These calculated values have been blurred a little, so none is exact.

The approximate r²SCAN+rVV10 with HSE06 band edges prediction for the CBO (PbI₂ relative to ZrS₂) of a bilayer with lead iodide on top of zirconium disulfide is 0.5 eV.
In the approximate r²SCAN+rVV10 with HSE06 band edges description of a bilayer with germanium diiodide on top of gallium(II) sulfide, the CBO (GeI₂ relative to GaS) is -0.33 eV.
Entry for Cu2WS4 on MoTe2: approximate r²SCAN+rVV10 with HSE06 band edges CBO (Cu₂WS₄ relative to MoTe₂) = about 0.08 eV.
For a bilayer with PtTeSe on top of platinum diselenide, we find the approximate r²SCAN+rVV10 with HSE06 band edges CBO (PtTeSe relative to PtSe₂) to be -0.60 eV.
For a bilayer with bismuth telluroiodide on top of molybdenum disulfide, the approximate r²SCAN+rVV10 with HSE06 band edges CBO (BiTeI relative to MoS₂) is about -0.9 eV.
System: a bilayer with MoSTe on top of Mo₀.₂₅W₀.₇₅S₂; functional: approximate r²SCAN+rVV10 with HSE06 band edges; CBO (MoSTe relative to Mo₀.₂₅W₀.₇₅S₂): 0.89 eV.
For the CBO (Mo₀.₅W₀.₅Te₂ relative to MoTe₂) for Mo0.5W0.5Te2 on MoTe2, the approximate r²SCAN+rVV10 with HSE06 band edges value is about 0.24 eV.
Modelling MoTeS on MoSi2N4 with approximate r²SCAN+rVV10 with HSE06 band edges, one finds that the CBO (MoTeS relative to MoSi₂N₄) is about -1.2 eV.
Here the CBO (WSTe relative to MoSe₂) for WSTe on MoSe2 is given by approximate r²SCAN+rVV10 with HSE06 band edges as about 1.2 eV.
